Predictions of a model fitted to DFT for materials that may not exist (not simulated directly):

SrAlIO6 (space group P312); ML-DFT (r2SCAN); static εr 8.4
MoRh3/diamond(111); ML-r2SCAN with HSE06 band edges (remark: this method failed a lab check); electron Schottky barrier 4.28 eV
Be2SiP2S (space group I-4m2), (001) face; ML-r2SCAN+rVV10; ionization potential (IP) 5.55 eV
ZrAl4Cu (space group R-3); ML-DFT (r2SCAN); formation energy per atom -0.30 eV atom⁻¹
La3NiGa3Sn2 (space group P-62m); ML-DFT (r2SCAN); intraband plasma frequency 2.91 eV
BaCu2SnS4 (space group C222_1), substitutional B on the Sn site (BSn); ML-r2SCAN+rVV10 with HSE06 band edges (remark: further charges may be stable); (-/0) defect level above the top of the valence band 0.16 eV
Ra4Dy2Cu6NiO15 (space group Cmmm); ML-DFT (r2SCAN); shear modulus G 59 GPa
Tl(0001) on Ni2Si(101) (Co2Si structure); ML-r2SCAN+rVV10 (remark: this method failed a lab check); ideal work of separation 1.72 J m⁻²
monolayer GaS on NbC(100); ML-r2SCAN+rVV10; energy per unit area to separate the interface into unrelaxed slabs 0.63 J m⁻²
Ag3ScGeO5 (space group P-1), (03-1) surface; ML-r2SCAN+rVV10; ionization potential (IP) 5.67 eV
BaZn(CO3)F2 (space group P6_3/m), substitutional S on the O site (SO); ML-r2SCAN with HSE06 band edges (remark: further charges may be stable); (-/0) defect level above the top of the valence band 6.09 eV
CsBS2 (space group I-42d), interstitial Cs diffusion, ion charge: 1, path: the easiest; ML-r2SCAN on a learned potential's paths; E_mig 0.15 eV
Tl2Hg2ZnS4 (space group Pbcn); ML-r2SCAN+rVV10; formation energy per atom -0.44 eV atom⁻¹
Rb6Ba2CaI12 (space group R-3); ML-DFT (r2SCAN); incompressibility 11.4 GPa
Ca3Cd9In4S18 (space group R-3), calculated at 300 K; ML-DFT (r2SCAN); isotope-pure lattice thermal conductivity (LTC) 1.34 W/m-K
interface of ZnxMg1−xS (x = 0.1875) with In0.25Al0.1875Ga0.5625As0.875Sb0.125 (substrate: InP(001)); ML-HSE06 + spin-orbit coupling (remark: this method failed a lab check); CBO (In0.25Al0.1875Ga0.5625As0.875Sb0.125 relative to Zn0.1875Mg0.8125S) -0.66 eV
Pt3Sn(111) on Sr-terminated orthorhombic perovskite-structured SrZrO3(101); ML-r2SCAN+rVV10 with HSE06 band edges; electron Schottky barrier 2.29 eV
CsRbSeO3 (space group I41md), (101) surface; ML-DFT (r2SCAN); ionization potential (IP) 4.41 eV
AlTa gate electrode on amorphous HfO2; ML-DFT (r2SCAN) (remark: a learned potential made the glass; this method failed a lab check); gate electrode EWF 3.58 eV
Mg3Nb2O8 (space group Cmce), one magnesium and one niobium atom with their lattice sites swapped, charge: 0; ML-DFT (r2SCAN); E_f (close antisite pair) 3.75 eV
C2/c LaNbO4(22-1) on I41/amd TaBO4(100); ML-r2SCAN+rVV10 with HSE06 band edges; VBO (LaNbO4 relative to TaBO4) -0.02 eV
interface of YInO3 with KTaxNb1−xO3 (x = 0.5) (substrate: KTaO3(001)); an ML model of a dielectric-dependent hybrid + spin-orbit coupling (remark: this method failed a lab check); CBO (KTa0.5Nb0.5O3 relative to YInO3) -1.65 eV
Se-As-Ga-S glass (24 at.% As, 9 at.% Ga and 9 at.% S, balance Se); ML-r2SCAN+D3 (remark: a learned potential made the glass); estimated gap without tail states 1.55 eV
LaFe2Ge2 (space group I4/mmm), (101) face; ML-DFT (r2SCAN); surface energy per unit area 1.39 J m⁻²